Compound	Symmetry	Functional	Remark	Result
Ba2SrLa3B6	P4/mmm	ML-r²SCAN	-	shear modulus 18.1 GPa
junction between AgSb0.75Ta0.25O3 and SrZrO3 on SrTiO3(001)	-	an ML model of a dielectric-dependent hybrid with spin–orbit coupling	this method failed a lab check	electron barrier from the first layer into the second 2.88 eV